Estimated by a model fitted to DFT

At the ML-HSE06 level, the Sn_Hf-Fe_i pair in monoclinic HfO2 (remark: shallow levels aren't counted) shows a transition level above valence band (-2/-3) of 5.65 eV.